## amorphous Ta39Hf37Pb24 oxide
ML-DFT (r2SCAN) results
remark: a learned potential made the glass
ε(0): 19.8

## amorphous Ni46Si42La12 oxynitride with 12% N
ML-r²SCAN with HSE06's shift results
remark: a learned potential made the glass; this method failed a lab check
estimated Tauc band gap: 4.57 eV

## Pa-3 PtAs2(100) on P42/nmc HfO2(100), fit 2
ML-r²SCAN+rVV10 with HSE06 band edges results
ΔEv (PtAs2 relative to HfO2): 3.25 eV

## Mg8Rh2Pd in #12
ML-DFT (r2SCAN) results
plasma energy: 4.99 eV

## Y3Pt4Al7 in #12
ML-DFT (r2SCAN) results
plasma energy: 3.58 eV

## Cs2La2HfTe6 in #12
ML-r²SCAN+rVV10 results
mh: 0.60 m_0

## Zr4AgC3 in #194
ML-DFT (r2SCAN) results
formation energy per atom: -0.76 eV per atom

## wurtz-stannite Cu2CdSnS4(010) slab
ML-DFT (r2SCAN) results
ionization energy: 5.18 eV

## TaVMnHg4 in Pm
ML-DFT (r2SCAN) results
formation energy per atom: 0.10 eV per atom

## SrSnSe2 in R-3m
ML-DFT (r2SCAN) results
clamped-ion dielectric permittivity ε(∞): 8.6

## GaAs0.875Sb0.125/In0.75Ga0.25P on GaAs(110)
ML-HSE06 + spin-orbit coupling results
remark: this method failed a lab check
ΔEv (GaAs0.875Sb0.125 relative to In0.75Ga0.25P): 0.55 eV

## CaAl2 on InAlAs2(001)
ML-r²SCAN with HSE06 band edges results
remark: this method failed a lab check
Ec − EF at the interface: 0.16 eV

## Li3Ta6S2O7F15 in #63
ML-DFT (r2SCAN) results
estimated band gap: 2.67 eV

## amorphous Bi75P25 oxide
ML-r²SCAN+rVV10 results
remark: a learned potential made the glass
gravimetric density: 7.36 g/cm^3

## Zn3CrN4 in #31, phosphorus substituting for chromium
an ML model of the study of a defect (r²SCAN, against HSE06's band edges) results
remark: further charges may be stable
defect formation energy (DFE) with EF at the center of the band gap, under defect-favoring growth conditions: 0.98 eV

## IrTe2/1L-PtTe2 junction
ML-r²SCAN+rVV10 results
unrelaxed work of adhesion: 0.53 J m-2

## cubic Ar(111)/tetragonal CuGaS2(101) stack, lattice match 2
ML-r²SCAN+rVV10 results
remark: this method failed a lab check
work of separation: 0.12 J m-2

## Cu2ZnGeTeS3 in #8
ML-DFT (r2SCAN) results
remark: without LO-TO splitting
highest phonon wavenumber at q = 0 (without LO–TO splitting): 352 cm^-1

## amorphous Si-Ti-Y-O (cation ratio Si:Ti:Y = 80:14:6)
ML-DFT (r2SCAN) results
remark: a learned potential made the glass
energy of formation: -3.00 eV per atom

## Ca3SnPb2F12 in Pnma
ML-DFT (r2SCAN) results
formation energy per atom: -3.36 eV per atom

## Ru(0001)/Mo2C(101)
ML-r²SCAN+rVV10 results
remark: this method failed a lab check
work of separation: 4.55 J m-2

## Bi2O2S in #160, native oxygen interstitial, in the growth that favours it most
ML-r²SCAN+rVV10 with HSE06 band edges results
remark: further charges may be stable
ΔHf (EF = E_VBM + Eg/2): 1.32 eV

## film of rhombohedral ScBO3(10-14) on cubic ScPdSb(110)
ML-r²SCAN+rVV10 with HSE06 band edges results
ΔEv (ScBO3 relative to ScPdSb): -4.79 eV

## AlV2O6F·2H2O in #12
ML-DFT (r2SCAN) results
electronic part of the relative permittivity at the r²SCAN level: 3.41